* Cs2Y10Ge5Te20S (#176): ML-r2SCAN+rVV10 shifted to the HSE06 gap index of refraction at 589 nm for light polarized perpendicular to the c-axis 3.90
* CsKSeS (#156): ML-r2SCAN+rVV10 shifted to the HSE06 gap index of refraction at 589 nm for light polarized perpendicular to the c-axis 1.79
* Ni3SiO5 (#140): ML-r2SCAN shifted to the HSE06 gap index of refraction at 589 nm for light polarized perpendicular to the c-axis 2.01
* SrSn2Cl6 (#166): ML-r2SCAN+rVV10 shifted to the HSE06 gap index of refraction at 589 nm for light polarized perpendicular to the c-axis 2.12
* C6H18Ga3Cl6N3Si3 (#161): ML-r2SCAN+rVV10 shifted to the HSE06 gap index of refraction at 589 nm for light polarized perpendicular to the c-axis 1.69
* WOS (#164): ML-r2SCAN+rVV10 shifted to the HSE06 gap index of refraction at 589 nm for light polarized perpendicular to the c-axis 3.71
* Na2GaInO4 (I-4): ML-r2SCAN shifted to the HSE06 gap index of refraction at 589 nm for light polarized perpendicular to the c-axis 1.79
* RbNa4Al2In3O10 (#161): ML-r2SCAN shifted to the HSE06 gap index of refraction at 589 nm for light polarized perpendicular to the c-axis 1.77
* YCr(PO4)2 (#164): ML-r2SCAN+U shifted to the HSE06 gap index of refraction at 589 nm for light polarized perpendicular to the c-axis 1.76
* Tl4MnBr6 (R-3c): ML-r2SCAN+U+rVV10 shifted to the HSE06 gap index of refraction at 589 nm for light polarized perpendicular to the c-axis 2.28
* CaTiO3 (calcium titanate) (#167): ML-r2SCAN shifted to the HSE06 gap index of refraction at 589 nm for light polarized perpendicular to the c-axis 2.33
* Tl2Cr2SnS6 (P-31m): ML-r2SCAN shifted to the HSE06 gap index of refraction at 589 nm for light polarized perpendicular to the c-axis 3.38
* CuTiO3 (copper titanate) (#127): ML-r2SCAN+U shifted to the HSE06 gap index of refraction at 589 nm for light polarized perpendicular to the c-axis 2.45
* Ba5Yb8Mg4O21 (#87): ML-r2SCAN shifted to the HSE06 gap index of refraction at 589 nm for light polarized perpendicular to the c-axis 1.87
* Cs3Nb3O6(BO3)2 (#189): ML-r2SCAN shifted to the HSE06 gap index of refraction at 589 nm for light polarized perpendicular to the c-axis 2.06
* GeSeS (P-3m1): ML-r2SCAN+rVV10 shifted to the HSE06 gap index of refraction at 589 nm for light polarized perpendicular to the c-axis 3.21
* Cu2Pd(NH3)2(CN)6 (#164): ML-r2SCAN+rVV10 shifted to the HSE06 gap index of refraction at 589 nm for light polarized perpendicular to the c-axis 1.83
* Mg3PbCl8 (R-3m): ML-r2SCAN+rVV10 shifted to the HSE06 gap index of refraction at 589 nm for light polarized perpendicular to the c-axis 1.86
* CaF2 (calcium fluoride) (#194): ML-r2SCAN shifted to the HSE06 gap index of refraction at 589 nm for light polarized perpendicular to the c-axis 1.51
* RbTl2VS4 (#121): ML-r2SCAN+rVV10 shifted to the HSE06 gap index of refraction at 589 nm for light polarized perpendicular to the c-axis 2.92
* PmInGaRh2Br11 (#115): ML-r2SCAN+rVV10 shifted to the HSE06 gap index of refraction at 589 nm for light polarized perpendicular to the c-axis 2.33
* Pt3Se4S2 (#156): ML-r2SCAN+rVV10 shifted to the HSE06 gap index of refraction at 589 nm for light polarized perpendicular to the c-axis 5.41
* FeInO3 (#165): ML-r2SCAN shifted to the HSE06 gap index of refraction at 589 nm for light polarized perpendicular to the c-axis 2.26
* Rb2Li10As3N (#156): ML-r2SCAN+rVV10 shifted to the HSE06 gap index of refraction at 589 nm for light polarized perpendicular to the c-axis 2.83